Properties predicted by machine learning for known or invented materials (not calculations).

ML-r²SCAN gives the Cu₃Se₂–InGaP₂(001) interface an interfacial energy σ of 0.23 J/m2.
ML-r²SCAN predicts that ScSb on AlGaAs2(110) has an interfacial energy σ of 0.39 J/m2.
ML-r²SCAN gives the MoN–InP(100) interface an interfacial energy σ of -2.30 J/m2.
ML-r²SCAN predicts that ErH2 on BeTe(001) has an interfacial energy σ of -0.13 J/m2.
ML-r²SCAN predicts that the Fe₃Si–AlGaN₂(0001) interface has an interfacial energy σ of 2.45 J/m2.
ML-r²SCAN predicts that the SrGe–Ga₂AsP(110) interface has an interfacial energy σ of -0.12 J/m2.
ML-r²SCAN gives TaIr on F-terminated diamond(110) an interfacial energy σ of -2.15 J/m2.
ML-r²SCAN predicts that the W–diamond(100) interface has an interfacial energy σ of 4.42 J/m2.
ML-r²SCAN predicts that the TaSi₂–CdTe(110) interface has an interfacial energy σ of 1.67 J/m2.
ML-r²SCAN predicts that the Hf₂Cu–In₂AsP(110) interface has an interfacial energy σ of -0.45 J/m2.
ML-r²SCAN predicts that the CaPb₃–InGaAs₂(110) interface has an interfacial energy σ of 0.02 J/m2.
ML-r²SCAN gives CoZn13 on CdSe(0001) an interfacial energy σ of 0.35 J/m2.
ML-r²SCAN gives the FePt–Si(111) interface an interfacial energy σ of -0.15 J/m2.
ML-r²SCAN predicts that the Eu–Cd₂SeTe(001) interface has an interfacial energy σ of -4.49 J/m2.
ML-r²SCAN gives the YGa₂–Ge(111) interface an interfacial energy σ of 0.27 J/m2.
ML-r²SCAN predicts that the Zr₅Si₃–Ga₂AsSb(001) interface has an interfacial energy σ of 0.16 J/m2.
ML-r²SCAN predicts that the NbIr₃–AlAs(110) interface has an interfacial energy σ of 1.15 J/m2.
ML-r²SCAN predicts that the GdSi–ZnO(101̄0) interface has an interfacial energy σ of -2.17 J/m2.
ML-r²SCAN gives the Zr₂Pd–AlGaAs₂(001) interface an interfacial energy σ of -0.14 J/m2.
ML-r²SCAN gives the NbPt₂–H-terminated diamond(110) interface an interfacial energy σ of 1.29 J/m2.
ML-r²SCAN gives Rh2P on O-terminated diamond(001) an interfacial energy σ of -0.85 J/m2.
ML-r²SCAN predicts that MgB2 on AlGaN2(000-1) has an interfacial energy σ of 0.26 J/m2.
ML-r²SCAN predicts that Hf2Au on AlGaSb2(110) has an interfacial energy σ of 0.56 J/m2.
ML-r²SCAN predicts that CuTe on InAs(001) has an interfacial energy σ of 0.39 J/m2.
ML-r²SCAN predicts that the MoAl₅–AlN(0001) interface has an interfacial energy σ of 1.86 J/m2.
ML-r²SCAN gives the ZrOs₂–AlGaN₂(0001) interface an interfacial energy σ of 0.43 J/m2.
ML-r²SCAN predicts that the LaPd₃–GaN(0001) interface has an interfacial energy σ of 1.18 J/m2.
ML-r²SCAN predicts that the Pb–BAs(001) interface has an interfacial energy σ of 0.53 J/m2.
ML-r²SCAN predicts that the ZrAg–AlAs(001) interface has an interfacial energy σ of -0.08 J/m2.
ML-r²SCAN gives the YB₁₂–Si(100) interface, with Se segregated at the interface an interfacial energy σ of 1.42 J/m2.
ML-r²SCAN gives the Ca–ZnS(001) interface an interfacial energy σ of -4.89 J/m2.
ML-r²SCAN gives the NbGe₂–β-Ga₂O₃(001) interface an interfacial energy σ of 1.46 J/m2.